Approximate values: calculated results with some random noise added.

The approximate r²SCAN+rVV10 with HSE06 band edges number for the band offset VBM(PtS₂) − VBM(MoTeS) of a bilayer with MoTeS on top of platinum disulfide (remark: this method failed a lab check: barrier for holes) is about -0.50 eV.
For substitutional C on Ge site 24 (7 Ti neighbors) in the amorphous Ti₀.₅₀(Si,Ge)0.50 contact layer on Si₀.₅Ge₀.₅ (wide sample 6), we find the approximate r²SCAN (VASP, relaxed) dopant segregation energy referenced to the bulk to be about -0.5 eV.
For the Al_Si–Fᵢ center in alpha-quartz silicon dioxide (remark: Al_Si–F_i(0) can rearrange into a lower defect; Al_Si–F_i can rearrange into a lower defect), approximate DFT-r2SCAN gives the (+/0) donor level above the valence band as -0.07 eV.
Here the band offset VBM(InBr) − VBM(Hf₂N₂S) for Cmcm InBr(111) on P-3m1 Hf2N2S(0001) is given by approximate r²SCAN+rVV10 with HSE06 band edges as about 1.2 eV.
